Output of a DFT surrogate for known or invented materials (not calculations).

With ML-r²SCAN, we obtain for the (0001) trigonal Mo6Rh7 surface (space group P-3m1, no. 164) a surface energy of 2.26 J/m2. Calculations on cubic Cs2RbGdF6 (space group Fm-3m, no. 225) with ML-HSE yield a predicted band gap of 7.99 eV. Calculations on the GaN–amorphous Y0.9Si0.1O1.55 interface with ML-r2SCAN with hybrid band edges (remark: a learned potential made the glass; this method failed a lab check) yield an electron barrier of 1.70 eV. Calculations on Li3YSc2Se6 (space group C2/m) with ML-r²SCAN yield a hole mass of 0.63 m_e. Calculations on Fm-3m Cu(111) deposited on Pm-3m MgAu(111) with ML-r2SCAN+rVV10 (remark: this method failed a lab check) yield a work of separation of 2.42 J/m². Calculations on Be(0001) bonded to Sr-ended orthorhombic perovskite-structured SrSnO3(010) with ML-r2SCAN+rVV10 with HSE06 band edges yield an electron barrier of 0.35 eV. Calculations on CdW on amorphous HfSiO4 with ML-r²SCAN (remark: a learned potential made the glass) yield a unrelaxed work of separation of 0.46 J/m². Calculations on triclinic Ga4Al6BiSb7As2 (space group P1, no. 1) with ML-r2SCANh yield an electronic permittivity of 11.4.